Surrogate-model predictions for real and hypothetical materials:

Formula & Functional & Remark & Result \\
\hline
PbGeO3/CaZr0.75Ti0.25O3 heterojunction on YGaO3(001) & an ML model of a dielectric-dependent hybrid + spin-orbit coupling & this method failed a lab check & barrier height for holes going from PbGeO3 to CaZr0.75Ti0.25O3 1.03 eV \\
SrSn0.75Ti0.25O3/La0.5Bi0.5ScO3 heterojunction on Ba0.5Ca0.5Zr0.75Ti0.25O3(001) & an ML model of a dielectric-dependent hybrid + spin-orbit coupling & this method failed a lab check & barrier height for holes going from SrSn0.75Ti0.25O3 to La0.5Bi0.5ScO3 -1.16 eV \\
β-Al0.5Ga1.5O3/β-Al0.75In0.25GaO3 heterojunction on β-Al0.75Ga1.25O3(−201) & an ML model of a dielectric-dependent hybrid + spin-orbit coupling & this method failed a lab check & barrier height for holes going from β-Al0.5Ga1.5O3 to β-Al0.75In0.25GaO3 -0.14 eV \\
La0.5Bi0.5Al0.75Sc0.25O3/SrTiO3 heterojunction on NaNbO3(001) & an ML model of a dielectric-dependent hybrid + spin-orbit coupling & this method failed a lab check & barrier height for holes going from La0.5Bi0.5Al0.75Sc0.25O3 to SrTiO3 0.14 eV \\